# Approximate values from a learned model

Within ML-r2SCAN, Na1 O7 Rb3 V2 (C2/m) is found to have a cohesive energy of 4.97 eV/atom.
Within ML-r2SCAN, Cu2 H1 Pd4 Si1 (P-1) is found to have a cohesive energy of 4.21 eV/atom.
Bi7 In7 Na14 Se32 Si1 (I-4) was studied in ML-r2SCAN+rVV10, where its cohesive energy equals 3.21 eV/atom.
Within ML-r2SCAN, Ag2 Ca2 H1 Pd2 (P-4m2) is found to have a cohesive energy of 3.32 eV/atom.